Please note that all values here are machine-learned estimates of the indicated method's results, not actual calculations or measurements. Some random noise has been added.

The ML-estimated r2SCAN prediction for the segregation energy (negative when the best interface site is more stable than a site inside the semiconductor) of Ge occupying one Si site at the interface of PdCu3 on Si(111) (remark: an idealized interface) is 0.21 eV.
Modelling Al on the Si sublattice at the Mo2B/Si(001) interface (remark: an idealized interface) with ML-estimated r2SCAN, one finds that the interfacial dopant segregation energy is -1.3 eV.
The ML-estimated r2SCAN functional places the segregation energy (minimum dopant energy over interface sites minus its energy within the semiconductor) for a single Ru interstitial at the interface that Si(001) forms with amorphous Al2Ti2O7 (remark: an idealized interface; a learned potential made the glass) at about 0.2 eV.
The ML-estimated r2SCAN value of the segregation energy (best interface site versus semiconductor bulk, negative values favour pile-up) for VN (rock salt) on Si(111) with an interstitial Pt atom at the interface (remark: an idealized interface) is about -0.5 eV.
Density functional theory with ML-estimated r2SCAN puts the dopant segregation energy for an extra W atom between lattice sites in the interfacial region of amorphous Dy2O3/SiGe(001) (remark: an idealized interface; a learned potential made the glass) at -2.73 eV.
The short answer is that the ML-estimated r2SCAN interfacial segregation energy (energy at the preferred interface site, taking the semiconductor interior as zero) for Co at an interstitial site at the interface of Ge(111) with an overlayer of ZrSi2 (remark: an idealized interface) is -2.09 eV.
In this work, the segregation energy (best interface site versus semiconductor bulk, negative values favour pile-up) for an extra Al atom between lattice sites sitting between the Sb film and the Si(110) surface (remark: an idealized interface) at the ML-estimated r2SCAN level is about -1.98 eV.
In the case of a single W interstitial at the buried interface of WSi2-covered Si(001) (remark: an idealized interface), the bulk-to-interface transfer energy (dopant energy at the best interface site minus that in the semiconductor) from ML-estimated r2SCAN is -3.22 eV.
System: interstitial Cr placed at the Sr (fcc)-on-Si(110) interface (remark: an idealized interface); functional: ML-estimated r2SCAN; segregation energy: -1.4 eV.
We consider a single Ag interstitial where PtGe2 (CaCl2 type) meets Ge(111) (remark: an idealized interface), for which the ML-estimated r2SCAN interfacial dopant segregation energy is -2.1 eV.
ML-estimated r2SCAN puts the interfacial dopant segregation energy for an interstitial Mn atom at the SrSi (relaxed from COD 1538529)/Si(110) interface (remark: an idealized interface) at -1.48 eV.
Note on interstitial vanadium at the interface that SiGe(001) forms with Zn (hcp) (remark: an idealized interface): segregation energy (best interface site versus semiconductor bulk, negative values favour pile-up) with ML-estimated r2SCAN is -1.7 eV.
Note on an interstitial Ru atom at the Ge(001) face beneath a layer of Au2Ga (relaxed from COD 1510410) (remark: an idealized interface): dopant segregation energy (best interface site relative to the semiconductor interior, negative if the interface is preferred) with ML-estimated r2SCAN is -2.0 eV.
Based on ML-estimated r2SCAN, the minimum segregation energy (interface minus semiconductor interior, at the most favourable site) for the CaSi/Ge(001) interface with Cl at an interstitial site (remark: an idealized interface) is estimated at about -4.53 eV.
In ML-estimated r2SCAN, the segregation energy associated with the Nb5Si3/Ge(001) heterointerface hosting Si occupying one Ge site (remark: an idealized interface) is -0.3 eV.
Within the ML-estimated r2SCAN approximation, the segregation energy (negative when the best interface site is more stable than a site inside the semiconductor) for C on a host lattice site at the plane of contact between BaSi6 and Si(001) (remark: an idealized interface) takes the value 0.5 eV.
